Surrogate-model predictions

Within ML-r2SCAN+rVV10, a hexagonal MoC(10-11)/trigonal Ge2Sb2Te5(0001) junction (remark: this method failed a lab check: work of separation) is found to have a work of separation of 1.61 J/m².

Within ML-r2SCAN+rVV10, a cubic ScAl3(111)/hexagonal MoSe2(0001) junction (remark: this method failed a lab check: work of separation) is found to have a work of separation of 0.61 J/m².